Estimated by a model fitted to DFT

{"compound": "cubic Ti2C(100) on cubic TiRe(100)", "method": "ML-r2SCAN+rVV10", "work of separation W_sep [J/m^2]": 6.61}
{"compound": "tetragonal Y2BiO2(101) on hexagonal PbI2(0001) [4H polytype]", "method": "ML-r2SCAN+rVV10", "remark": "this method failed a lab check: work of separation", "work of separation W_sep [J/m^2]": 0.57}
{"compound": "tetragonal Ti5Te4(110) on orthorhombic Cu3Sn(100)", "method": "ML-r2SCAN+rVV10", "work of separation W_sep [J/m^2]": 1.04}
{"compound": "cubic GaAs(100) on tetragonal AlInAs2(100) [zincblende (110)]", "method": "ML-r2SCAN+rVV10", "work of separation W_sep [J/m^2]": 0.95}
{"compound": "Fm-3m NiSi2(110) on Fd-3m LuIr2(100)", "method": "ML-r2SCAN+rVV10", "work of separation W_sep [J/m^2]": 3.52}
{"compound": "Pb(001)/Zr-terminated CaZrO3(010) interface", "method": "ML-r2SCAN+rVV10", "remark": "this method failed a lab check: a work of adhesion's change between two substrates", "work of separation W_sep [J/m^2]": 0.54}
{"compound": "La(111)/VSi2(0001) interface", "method": "ML-r2SCAN+rVV10", "remark": "this method has passed no lab check, and failed one on pairs that react", "work of separation W_sep [J/m^2]": 2.77}
{"compound": "orthorhombic NiSb2(101) on tetragonal PrOCl(001)", "method": "ML-r2SCAN+rVV10", "remark": "this method failed a lab check: work of separation", "work of separation W_sep [J/m^2]": 0.26}
{"compound": "cubic RuAl(100) on tetragonal CsAgO(110)", "method": "ML-r2SCAN+rVV10", "remark": "this method failed a lab check: work of separation", "work of separation W_sep [J/m^2]": 1.28}
{"compound": "monoclinic ZnWO4(111) on monoclinic LuNbO4(110)", "method": "ML-r2SCAN+rVV10", "work of separation W_sep [J/m^2]": 1.08}
{"compound": "hexagonal TiSe(10-10) on cubic LiTl(100)", "method": "ML-r2SCAN+rVV10", "work of separation W_sep [J/m^2]": 0.95}
{"compound": "Fm-3m PtSn2(111) on Im-3m W(100)", "method": "ML-r2SCAN+rVV10", "work of separation W_sep [J/m^2]": 2.91}
{"compound": "Pm-3m RuAl(100) on Fm-3m Rh(100)", "method": "ML-r2SCAN+rVV10", "work of separation W_sep [J/m^2]": 4.88}
{"compound": "rhombohedral CuGaO2(01-12) on cubic Ca3SnO(110)", "method": "ML-r2SCAN+rVV10", "work of separation W_sep [J/m^2]": 1.09}
{"compound": "tetragonal TiAl3(101) on rhombohedral AgInO2(01-12)", "method": "ML-r2SCAN+rVV10", "remark": "this method failed a lab check: work of separation", "work of separation W_sep [J/m^2]": 2.62}
{"compound": "monoclinic Ga2Se3(010) on rhombohedral NaLuS2(10-14)", "method": "ML-r2SCAN+rVV10", "work of separation W_sep [J/m^2]": 0.64}